Machine-learning estimates, not calculations

| compound | theory | remark | work of separation [J/m^2] |
|---|---|---|---|
| hexagonal Nb3Se4(10-10) with a tetragonal Ti4O5(101) overlayer | ML-predicted r2SCAN+rVV10 | - | 1.72 |
| hexagonal Ba4Ta2O9(0001) with a cubic Li2Te(111) overlayer | ML-predicted r2SCAN+rVV10 | - | 0.9 |
| Fm-3m ThGe(100) on I-42m Cu2WS4(001) | ML-predicted r2SCAN+rVV10 | this method failed a lab check: work of separation | 0.62 |
| trigonal TiSe2(0001) with a β-Ta2N(0001) overlayer | ML-predicted r2SCAN+rVV10 | - | 2.42 |